Surrogate-model predictions

## BaMoO3(111)/Ti6O(0001) interface
ML-r2SCAN+rVV10 results
work of interfacial separation: 2.98 J/m^2

## ScAuSn(110)/AgInTe2(110) interface
ML-r2SCAN+rVV10 results
work of interfacial separation: 1.62 J/m^2

## InSe(0001) [P63/mmc]/CaBr2(010) interface
ML-r2SCAN+rVV10 results
work of interfacial separation: 0.13 J/m^2

## TaN(10-10) [P-6m2]/SrRuO3(010) interface
ML-r2SCAN+rVV10 results
work of interfacial separation: 2.41 J/m^2

## Pt2Te3(0001)/GaP(111)A interface
ML-r2SCAN+rVV10 results
remark: this method failed a lab check: work of separation
work of interfacial separation: 0.5 J/m^2

## film of Os(0001) on Si2N2O(010) (sinoite type)
ML-r2SCAN+rVV10 results
remark: this method failed its lab check
work of separation (WoS): 2.51 J/m^2

## SrHg(100)/Nb3Te4(10-10) interface
ML-r2SCAN+rVV10 results
work of interfacial separation: 1.27 J/m^2

## La2Zr2O7(110)/Li2CeP2(10-11) interface
ML-r2SCAN+rVV10 results
work of interfacial separation: 0.79 J/m^2